Machine-learning estimates for real and hypothetical materials.

ML-r²SCAN run on Li5C2N7 (I4/mmm, #139) (remark: without LO-TO splitting) finished: highest optical phonon frequency at Γ = 2240 cm-1
ML-r²SCAN run on amorphous SiO2/HfO2 stack with an oxide layer whose cations are 75% aluminum and 25% molybdenum (remark: a learned potential made the glass; this method failed a lab check; the HfO2 is largely crystalline) finished: shift in threshold voltage = 0.130 V